formula, method, remark, valence-band edge of Si0.0625Ge0.9375 above that of Ge [eV]
Si0.0625Ge0.9375/Ge on Sn(110), ML-HSE06+SOC, this method failed a lab check, 0.0